Estimated by a model fitted to DFT

Calculations on I4/mmm WSi2(110) on a F-43m CdTe(111)A substrate with ML-r2SCAN+rVV10 (remark: this method failed a lab check: work of separation) yield a work of separation W_sep of 1.27 J m⁻².